Surrogate-model predictions

ML-predicted HSE06 run on gallium arsenide, complex of a silicon-for-gallium substitution and fluorine at an interstitial site finished: E_bind for Si_Ga^{+1} + F_i^{-1} ⇌ (Si_Ga–F_i)^{0} (positive if bound) = 0.49 eV
ML-predicted HSE06 run on aluminum nitride, complex of a manganese-for-aluminum substitution and manganese at an interstitial site finished: E_bind for Mn_Al^{0} + Mn_i^{+1} ⇌ (Mn_Al–Mn_i)^{+1} (positive if bound) = 1.88 eV
surrogate HSE06 run on magnesium oxide, complex of an oxygen-on-magnesium antisite and an antimony-for-magnesium substitution finished: E_bind for Fermi energy at mid-gap (positive if bound) = 1.9 eV
ML-predicted HSE06 run on h-boron nitride (space group P6_3/mmc, no. 194), complex of a boron-on-nitrogen antisite and an yttrium-for-boron substitution finished: E_bind for neutral defects (positive if bound) = 0.98 eV
ML-HSE06 run on indium phosphide, complex of a niobium-for-indium substitution and a scandium-for-indium substitution finished: E_bind for neutral defects (positive if bound) = 0.03 eV
ML-predicted HSE06 run on silicon, complex of oxygen at an interstitial site and oxygen at an interstitial site finished: E_bind for neutral defects (positive if bound) = 0.64 eV
ML-estimated HSE06 run on 2H-tungsten diselenide, complex of a carbon-for-tungsten substitution and an antimony-for-tungsten substitution finished: E_bind for C_W^{0} + Sb_W^{-1} ⇌ (C_W–Sb_W)^{-1} (positive if bound) = 0.32 eV
surrogate HSE06 run on 4H-silicon carbide (space group P6_3mc, no. 186), complex of a phosphorus-for-silicon substitution and vanadium at an interstitial site finished: E_bind for Fermi energy at the valence band edge (positive if bound) = -1.43 eV
surrogate HSE06 run on alpha-beryllium oxide, complex of hydrogen at an interstitial site and sodium at an interstitial site finished: E_bind for H_i^{-1} + Na_i^{+1} ⇌ (H_i–Na_i)^{0} (positive if bound) = 1.27 eV
ML-estimated HSE06 run on HZO (space group Pc, no. 7), complex of a tantalum-for-hafnium substitution and a zinc-for-hafnium substitution, ordered arrangement of the alloy atoms finished: E_bind for neutral defects (positive if bound) = 4.02 eV
surrogate HSE06 run on monoclinic ZrO2 (space group P21/c), Be on Zr's site next to Li on Zr's site finished: E_bind for neutral defects (positive if bound) = 1.53 eV
ML-estimated HSE06 run on carbon (space group Fd-3m, no. 227), complex of chromium at an interstitial site and oxygen at an interstitial site finished: E_bind for Cr_i^{0} + O_i^{0} ⇌ (Cr_i–O_i)^{0} (positive if bound) = 3.5 eV
ML-estimated HSE06 run on gallium nitride, complex of a phosphorus-for-gallium substitution and lithium at an interstitial site finished: E_bind for Fermi energy at the valence band edge (positive if bound) = -0.9 eV
ML-predicted HSE06 run on cubic scandia (space group Ia-3, no. 206), complex of an aluminum-for-scandium substitution and a rhenium-for-scandium substitution finished: E_bind for neutral defects (positive if bound) = 0.15 eV
ML-predicted HSE06 run on rhombohedral LaAlO3 (space group R-3c), Ba on La's site next to O on La's site finished: E_bind for Ba_La^{-1} + O_La^{-3} ⇌ (Ba_La–O_La)^{-4} (positive if bound) = 0.1 eV
estimated HSE06 run on α-quartz SiO2 (space group P3221), N on O's site next to Zn on Si's site finished: E_bind for neutral defects (positive if bound) = 2.73 eV
ML-predicted HSE06 run on rutile GeO2 (space group P42/mnm), N on O's site next to interstitial Ni finished: E_bind for N_O^{0} + Ni_i^{+2} ⇌ (N_O–Ni_i)^{+2} (positive if bound) = 0.35 eV
ML-estimated HSE06 run on disilicon dinitride oxide (space group Cmc2_1, no. 36), complex of a germanium-for-silicon substitution and a strontium-for-silicon substitution finished: E_bind for Fermi energy at mid-gap (positive if bound) = 0.11 eV
estimated HSE06 run on cubic indium(III) oxide, complex of a vacant indium site and a vacant indium site finished: E_bind for Va_In^{0} + Va_In^{0} ⇌ (Va_In–Va_In)^{0} (positive if bound) = 1.31 eV
ML-HSE06 run on calcium fluoride (space group Fm-3m, no. 225), complex of an arsenic-for-fluorine substitution and hydrogen at an interstitial site finished: E_bind for neutral defects (positive if bound) = 3.8 eV
ML-predicted HSE06 run on rutile titanium dioxide (space group P4_2/mnm, no. 136), complex of an iron-for-titanium substitution and the titanium self-interstitial finished: E_bind for Fe_Ti^{-1} + Ti_i^{+3} ⇌ (Fe_Ti–Ti_i)^{+2} (positive if bound) = 0.77 eV
ML-predicted HSE06 run on monoclinic gallium(III) oxide, complex of a boron-for-gallium substitution and the gallium self-interstitial finished: E_bind for B_Ga^{0} + Ga_i^{+3} ⇌ (B_Ga–Ga_i)^{+3} (positive if bound) = 1.6 eV
ML-HSE06 run on rutile tin dioxide, complex of a beryllium-for-tin substitution and a potassium-for-tin substitution finished: E_bind for Be_Sn^{0} + K_Sn^{-1} ⇌ (Be_Sn–K_Sn)^{-1} (positive if bound) = 2.49 eV
ML-HSE06 run on β-silicon nitride, complex of a sodium-for-silicon substitution and a vacant silicon site finished: E_bind for neutral defects (positive if bound) = 3.13 eV
ML-HSE06 run on wurtzite ZnO (space group P63mc), Li on Zn's site next to interstitial Na finished: E_bind for Li_Zn^{-1} + Na_i^{+1} ⇌ (Li_Zn–Na_i)^{0} (positive if bound) = 0.83 eV
ML-predicted HSE06 run on cubic boron arsenide, complex of a nitrogen-for-arsenic substitution and chlorine at an interstitial site finished: E_bind for N_As^{0} + Cl_i^{0} ⇌ (N_As–Cl_i)^{0} (positive if bound) = 1.56 eV
ML-estimated HSE06 run on zirconium silicate (space group I4_1/amd, no. 141), complex of a chlorine-for-oxygen substitution and a sodium-for-silicon substitution finished: E_bind for neutral defects (positive if bound) = 6.36 eV
ML-HSE06 run on CuAu-type InGaAs2, complex of a phosphorus-for-indium substitution and oxygen at an interstitial site, ordered arrangement of the alloy atoms finished: E_bind for neutral defects (positive if bound) = 0.61 eV
ML-HSE06 run on alpha-aluminum oxide (space group R-3c, no. 167), complex of a beryllium-for-aluminum substitution and a phosphorus-for-aluminum substitution finished: E_bind for neutral defects (positive if bound) = 4.12 eV
estimated HSE06 run on ferroelectric orthorhombic hafnia, complex of a selenium-for-oxygen substitution and the hafnium self-interstitial finished: E_bind for Se_O^{+2} + Hf_i^{+4} ⇌ (Se_O–Hf_i)^{+6} (positive if bound) = -0.85 eV
ML-HSE06 run on cuprite copper(I) oxide, complex of a zirconium-for-copper substitution and sodium at an interstitial site finished: E_bind for Zr_Cu^{-1} + Na_i^{+1} ⇌ (Zr_Cu–Na_i)^{0} (positive if bound) = 0.75 eV
ML-HSE06 run on A-type lanthana, complex of a cadmium-for-lanthanum substitution and a hafnium-for-lanthanum substitution finished: E_bind for Cd_La^{-3} + Hf_La^{-1} ⇌ (Cd_La–Hf_La)^{-4} (positive if bound) = 0.2 eV